{"formula": "CdAl4Sb4S", "sg": "Cm", "case": "Cd and Al on each other's sites, charge: 0", "xc": "ML-r2SCAN", "energy to exchange two nearby atoms [eV]": 0.61}
{"formula": "Hf2Zr5B4N4(01-18) slab", "sg": "R-3m", "xc": "ML-r2SCAN", "work function [eV]": 3.28}